Estimated by a model fitted to DFT

compound	functional	work of separation [J m-2]
rhombohedral RbSmSe2(10-14) on a trigonal Cs2PtC2(10-10) substrate	ML-predicted r2SCAN+rVV10	0.27
Fd-3m NdMg2(111) on I4/mmm In(001)	ML-predicted r2SCAN+rVV10	1.89